orthorhombic Zr2YSb [Immm] by ML-r2SCAN meta-GGA -> interband contribution to ε_2 at 1 eV 29.7
orthorhombic ZnIrMg [Pnma] by ML-r2SCAN meta-GGA -> R at λ = 650 nm 57.6 %